Values estimated by a neural network for real and hypothetical materials (not simulated directly)

Calculations on P21/c NdSe2(100) on Fm-3m Cs2PtCl6(100) with ML-r2SCAN+rVV10 (remark: this method failed a lab check) yield a work of separation of 0.15 J/m².
Calculations on SrS2(001) on a Dy2O3(110) substrate with ML-r2SCAN+rVV10 (remark: this method failed a lab check) yield a work of separation of 0.83 J/m².
With ML-r2SCAN+rVV10, we obtain for NbO(100) on an AgInS2(101) substrate (remark: this method failed a lab check) a work of separation of 2.54 J/m².
With ML-r2SCAN+rVV10, we obtain for LiF(100) on a ZrSiO4(100) substrate (remark: this method failed a lab check) a work of separation of 0.68 J/m².
Calculations on RbLuO2(0001) on a Ca2ZnN2(110) substrate, coincidence cell 2 with ML-r2SCAN+rVV10 (remark: this method failed a lab check) yield a work of separation of 0.25 J/m².
With ML-r2SCAN+rVV10, we obtain for Sr2Ru3O10(110) on an AlAsO4(0001) substrate (remark: this method failed a lab check) a work of separation of 1.27 J/m².
Calculations on PbClF(001) on a CdTe(100) substrate with ML-r2SCAN+rVV10 (remark: this method failed a lab check) yield a work of separation of 0.28 J/m².
Calculations on TaSi2(10-10) on a Gd2Ti2O7(100) substrate with ML-r2SCAN+rVV10 (remark: this method failed a lab check) yield a work of separation of 1.75 J/m².
With ML-r2SCAN+rVV10, we obtain for KCl(110) on a Ca3AsN(100) substrate (remark: this method failed a lab check) a work of separation of 0.63 J/m².
With ML-r2SCAN+rVV10, we obtain for Ag5SbS4(010) on a Si(100) substrate, coincidence cell 4 (remark: this method failed a lab check) a work of separation of 1.66 J/m².
With ML-r2SCAN+rVV10, we obtain for ZnSnAs2(100) on a CaMoO4(001) substrate (remark: this method failed a lab check) a work of separation of 0.39 J/m².
Calculations on Bi4Ge3O12(100) on a MoSe2(0001) substrate with ML-r2SCAN+rVV10 (remark: this method failed a lab check) yield a work of separation of 0.18 J/m².